Machine-learning estimates, not calculations

{"formula": "4H-SiC", "case": "As on Si's site next to Mo on C's site", "xc": "surrogate HSE06", "remark": "shallow levels aren't counted", "+2/+1 charge-state transition energy above the VBM [eV]": 1.39}
{"formula": "α-Al2O3", "case": "O atom at an interstitial site beside Sn at an Al site", "xc": "ML-HSE06", "remark": "shallow levels aren't counted", "transition level above valence band (+1/-1) [eV]": 3.59}